Machine-learning estimates, not calculations

formula; functional; remark; result
Cu(111) on LaGaO3(120) (orthorhombic perovskite structure); ML-r²SCAN+rVV10; this method failed a lab check: a work of adhesion's change between two substrates; interfacial cleavage energy 1.1 J/m^2
hexagonal WSe2 (0001) with a hexagonal AlN (10-10) overlayer; ML-r²SCAN+rVV10; -; work of separation (WoS) 0.51 J/m^2